hexagonal strontium orthogermanate (Sr2GeO4) (space group P-62m, #189), (10-10) facet; ML-r²SCAN; VBM depth below vacuum 5.01 eV